Surrogate-model predictions

According to ML-predicted r2SCAN+rVV10, a film of body-centered cubic W(110) on RuB2(110) has a work of separation of 5.27 J/m².
According to ML-predicted r2SCAN+rVV10, a film of CaSe(100) on BaH2(001) has a work of separation of 0.51 J/m².
At the ML-predicted r2SCAN+rVV10 level, P63/mmc Ti3SiC2(0001) on R-3m KLuS2(0001) (remark: this method failed a lab check: work of separation) shows a work of separation of 0.51 J/m².
According to ML-predicted r2SCAN+rVV10, a film of Ca(111) on InGaO3(0001) (remark: this method failed a lab check: work of separation) has a work of separation of 3.08 J/m².
According to ML-predicted r2SCAN+rVV10, a film of CuNbO3(021) on BaMg2P2(10-11) has a work of separation of 1.21 J/m².
According to ML-predicted r2SCAN+rVV10, a film of PdCoO2(01-12) on RuO2(100) has a work of separation of 1.69 J/m².
According to ML-predicted r2SCAN+rVV10, Os(0001) deposited on orthorhombic perovskite-type NaTaO3(010) (remark: this method failed a lab check: a work of adhesion's change between two substrates) has a work of separation of 0.95 J/m².
According to ML-predicted r2SCAN+rVV10, P-3m1 Ni2In3(0001) on I4/mmm WSi2(110) has a work of separation of 2.28 J/m².
At the ML-predicted r2SCAN+rVV10 level, a film of HfSi2(010) on SrCaSi(001) (remark: this method failed a lab check: work of separation) shows a work of separation of 1.67 J/m².
According to ML-predicted r2SCAN+rVV10, a film of Nb3Au(100) on Rb2O(100) (remark: this method failed a lab check: work of separation) has a work of separation of 1.44 J/m².
At the ML-predicted r2SCAN+rVV10 level, a film of FeNi3(110) on Mg2V2O7(010) (remark: this method failed a lab check: work of separation) shows a work of separation of 1.64 J/m².
At the ML-predicted r2SCAN+rVV10 level, I4/mmm Mn2Au(103) on Pm-3m AuZn(100) shows a work of separation of 2.47 J/m².